Read every value below as a machine-learned estimate of what the stated method would give, not as a calculation or measurement. Some random noise has been added.

We report the ML-predicted DFT-HSE06 Eb (energy cost of separating the pair) for neutral defects for Ni on Hf's site next to W on Hf's site in HfO2 (Pca21) as about 1.5 eV.
For the binding energy (positive if they attract) (between neutral defects) of a lanthanum–vacancy defect pair (La(Ti)–Va(Ti)) in anatase titania (I4₁/amd, #141), ML-predicted DFT-HSE06 yields 1.0 eV.
The ML-predicted DFT-HSE06 pair binding energy (neutral charge states, negative if unbound) for the product of a single sulfur adatom falling into the Mo monovacancy in single-layer molybdenum disulfide is about 2.0 eV.
Based on ML-predicted DFT-HSE06, the pair binding energy (energy of the isolated neutral defects minus that of the neutral pair) for a complex of a single nickel adatom and one barium atom in place of a host W atom at nearest-neighbour separation in single-layer tungsten diselenide is estimated at 1.6 eV.
Density functional theory with ML-predicted DFT-HSE06 puts the binding energy Eb (isolated defects minus complex) for neutral defects for a Te atom occupying a C lattice site neighboring a Ge atom occupying a Si lattice site (TeC–GeSi) in zinc-blende SiC at about 0.75 eV.
Evaluating the binding energy of the complex (neutral pair from neutral constituents, isolated defects minus complex) for a defect pair of interstitial sulfur and a substitutional nickel impurity at the hafnium site in ferroelectric orthorhombic HfO$_2$ with ML-predicted DFT-HSE06 gives about 3.77 eV.
Property: binding energy (positive if they attract) (between neutral defects); system: Mo substituting for Zn adjacent to interstitial O in zinc selenide; ML-predicted DFT-HSE06 value: 3.84 eV.
With the ML-predicted DFT-HSE06 functional, the association energy for neutral defects (energy released on pairing) for a pair made of a selenium-on-nitrogen substitution and a lithium interstitial defect (Se_N–Liᵢ) in zinc-blende BN works out to about 0.32 eV.
Entry for the vacancy–bismuth complex (Vac_In–Bi_P) in zinc blende InP: ML-predicted DFT-HSE06 complex binding energy (neutral pair from neutral constituents, > 0 is attractive) = about 1.51 eV.
At the ML-predicted DFT-HSE06 level, the binding energy (positive if they attract) (between neutral defects) for interstitial Mn next to interstitial O in HfSiO4 (I41/amd) is about 4.5 eV.
Evaluating the binding energy (positive if they attract) (between neutral defects) for a pair made of an interstitial Na atom and Se substituting for O (Na_i–Se_O) in ceria (CeO2) (#225) with ML-predicted DFT-HSE06 gives about -0.02 eV.
For Mnᵢ–F_{Te} in CdTe, we find the ML-predicted DFT-HSE06 binding energy (positive if they attract) (between neutral defects) to be about 1.00 eV.
ML-predicted DFT-HSE06 binding energy (energy cost of separating the pair) for neutral defects for the (Cl_{O}–N_{i}) defect complex in anatase (TiO2): 2.0 eV.
With ML-predicted DFT-HSE06, the binding energy (positive if they attract) (between neutral defects) for the gold–chromium complex (Au_{i}–Cr_{Ca}) in cubic calcium fluoride is 4.9 eV.
Question: For a pair made of a selenium-on-oxygen substitution and interstitial platinum (Se<sub>O</sub>–Pt<sub>i</sub>) in baddeleyite (O<sub>2</sub>Zr), what is the association energy for neutral pair from neutral constituents (positive = bound) in ML-predicted DFT-HSE06? Answer: 0.44 eV.
The entry for the Y–F complex (Y_Ga–F_As) in GaAs records the ML-predicted DFT-HSE06 binding energy (positive means attraction) for neutral pair from neutral constituents as 1.44 eV.
Our ML-predicted DFT-HSE06 estimate of the E$_{bind}$ (neutral defects, positive = bound) for the B-O pair (B$_\text{i}$–O$_\text{As}$) in CuAu-I ordered InGaAs$_{2}$ (long-range-ordered alloy) is 2.51 eV.
For reference, the ML-predicted DFT-HSE06 binding energy for the nitrogen-on-S substitution as a nearest neighbour of one boron atom adsorbed on the sheet in single-layer tungsten disulfide (remark: all defects neutral) is 3.3 eV.
